Values estimated by a neural network.

We ran ML-HSE06 hybrid DFT on Rb2AgTaS4 (space group Fddd) and found that its electronic permittivity is 3.73.
When the (10-14) Sc4SiTe4 surface (space group P-3m1, trigonal) is calculated with ML-RPBE, the adsorption energy of H by RPBE is 0.02 eV.
We ran ML-r2SCAN+rVV10 with HSE06 band edges on hexagonal CuI(10-10) covered by cubic KMgF3(100) and found that its valence offset (film less substrate) is -4.07 eV.
When lanthanum replacing barium in ordered Ba0.8Sr0.2O (space group I4/m, tetragonal) is calculated with ML-HSE06 hybrid DFT (remark: further charges may be stable), the transition level above valence band (+1/0) is 3.55 eV.
When β-Al0.75Ga1.25O3/β-Al1.25Ga0.75O3 on β-In0.25Ga1.75O3(−201) is calculated with an ML model of a dielectric-dependent hybrid with spin–orbit coupling (remark: this method failed a lab check), the electron barrier from the first layer into the second is 0.44 eV.
When BaTaNbO6 (space group P6_3, hexagonal) is calculated with ML-r2SCANh (remark: without LO-TO splitting), the top optical phonon is 826 cm-1.
When RbLi3Ir2S4I4 (space group C2/m, monoclinic) is calculated with ML-HSE06 hybrid DFT, the predicted band gap is 1.79 eV.
When tetragonal K2MgH4(001) covered by orthorhombic SrBi2Ta2O9(100) is calculated with ML-r2SCAN+rVV10 with HSE06 band edges, the valence offset (film less substrate) is -1.17 eV.
When amorphous Si85Ta15 oxynitride with 40% N is calculated with an ML model of a learned potential, the density is 3.55 g/cm³.
We ran ML-r2SCAN meta-GGA on PrCuZn (space group Pnma, orthorhombic) and found that its plasma frequency is 3.28 eV.
We ran ML-r2SCAN+rVV10 on Cu3Au(111) on orthorhombic perovskite-type NaTaO3(120) (remark: this method failed a lab check) and found that its work of separation is 0.62 J/m².
We ran ML-r2SCAN meta-GGA on the Rh–Hf antisite pair in Hf3RhN (space group Cmcm, orthorhombic) (charge: 0) and found that its energy to exchange two nearby atoms is 4.08 eV.